{"formula": "CaSiN2", "sg": "No. 33", "xc": "an ML model of an optimally tuned hybrid", "estimated band gap [eV]": 5.50}
{"formula": "Y2MnBBi", "sg": "No. 3", "xc": "ML-PBEsol+SOC", "phonon-limited resistivity at 300 K [μΩ cm]": 117}
{"formula": "Y2SnS4", "sg": "No. 12", "case": "Y vacancy migration, ion charge: 2, path: the easiest", "xc": "ML-r2SCAN on a learned potential's paths", "migration barrier [eV]": 1.25}
{"formula": "Hf3Fe5Al", "sg": "No. 193", "xc": "ML-r2SCAN", "formation energy [eV/atom]": -0.24}
{"formula": "cubic FeCo(110)/trigonal GaPO4(10-10) junction", "xc": "ML-r2SCAN+rVV10", "remark": "this method failed a lab check", "work of separation [J/m²]": 1.07}
{"formula": "amorphous zirconium-lanthanum-nitrogen (22 at.% Zr, 17 at.% La and 61 at.% N)", "xc": "ML-r2SCAN", "remark": "a learned potential made the glass", "formation energy [eV/atom]": -1.69}
{"formula": "single-layer α-In2Se3 (tetrahedral In down) contacted by Pd(111)", "xc": "ML-r2SCAN+rVV10", "unrelaxed work of separation [J/m²]": 1.19}
{"formula": "Ce2Co15Ag2", "sg": "R-3m", "case": "(21-31) surface", "xc": "ML-r2SCAN", "surface energy [J/m2]": 1.83}
{"formula": "AuRh4", "sg": "No. 87", "case": "Rh vacancy migration, path: the easiest", "xc": "ML-r2SCAN on a learned potential's paths", "migration barrier [eV]": 1.53}
{"formula": "LaBSe2", "sg": "No. 115", "xc": "ML-HSE06", "estimated band gap [eV]": 0.04}
{"formula": "(10-11)-oriented SrHfO3 surface", "sg": "No. 166", "xc": "ML-r2SCAN+U", "ionization energy [eV]": 5.33}
{"formula": "Pd(001) on TiO2(100) (rutile structure)", "xc": "ML-r2SCAN+rVV10 with HSE06 band edges", "electron barrier [eV]": 0.47}
{"formula": "Eu2Pd3Si", "sg": "No. 166", "xc": "ML-r2SCAN", "bulk modulus [GPa]": 99}
{"formula": "MgBeS2", "sg": "No. 33", "case": "300 K", "xc": "ML-r2SCAN", "isotopically pure lattice thermal conductivity [W/(m K)]": 18.2}
{"formula": "(101)-oriented La10Mg7Sc5Co4 surface", "sg": "No. 3", "xc": "ML-r2SCAN", "work function [eV]": 2.97}
{"formula": "DyRu4As2", "sg": "No. 136", "xc": "ML-r2SCAN", "phonon-limited resistivity at 300 K [μΩ cm]": 65}
{"formula": "CoIrZnAl", "sg": "F-43m", "xc": "ML-r2SCAN", "shear modulus [GPa]": 93}
{"formula": "CoFeSe3", "sg": "No. 220", "xc": "ML-r2SCAN+rVV10", "formation energy [eV/atom]": -0.22}
{"formula": "(101)-oriented U2TiS5 surface", "sg": "No. 62", "xc": "ML-r2SCAN", "work function [eV]": 4.41}
{"formula": "In0.625Al0.375P/In0.875Ga0.125P on MgS(110)", "xc": "ML-HSE06+SOC", "remark": "this method failed a lab check", "hole barrier from the first layer into the second [eV]": -0.30}
{"formula": "K2MoO2F4", "sg": "No. 8", "xc": "ML-r2SCAN+rVV10", "estimated band gap [eV]": 3.88}
{"formula": "C", "sg": "No. 194", "case": "dilute Ti impurity", "xc": "ML-r2SCAN+rVV10", "heat of solution from its element [eV]": 4.46}
{"formula": "CuZr2SnO6", "sg": "No. 146", "xc": "ML-r2SCAN+U", "mean electron effective mass [m_e]": 4.6}
{"formula": "MgIBr", "sg": "No. 156", "xc": "ML-r2SCAN and r2SCAN+rVV10", "electronic permittivity": 3.68}